Rough figures, taken from calculations and perturbed at random

approximate HSE06 predicts that Ge on Si's site next to Mg on Si's site in 4H-SiC (P63mc) has a binding energy (positive if they attract) (Ge_Si(0) + Mg_Si(+1) → Ge_Si–Mg_Si(+1)) of -0.27 eV.